A fitted model's guesses for known or invented materials (not first-principles results).

Formula; Space group; Theory; ω_p,min [eV]
Ti2IrZn5; Pbam; ML-r2SCAN; 2.70
Sr₂Zn₂Sn₃; C2/m; ML-r2SCAN; 2.41
Ca₃Cr₂Ga₄Si₃Pt₂; Amm2; ML-r2SCAN; 1.54
Zr₂₂Al₃Zn₈Co₆Ge₁₂; Pm; ML-r2SCAN; 1.08
Mg₂ZnCo₃Ge₃Ir; P-6m2; ML-r2SCAN; 2.04
Ti4NbFe; P4/mmm; ML-r2SCAN; 2.41
CaMnSi₄; C2/m; ML-r2SCAN; 1.57
Cu₅AlGe; C2/c; ML-r2SCAN; 5.77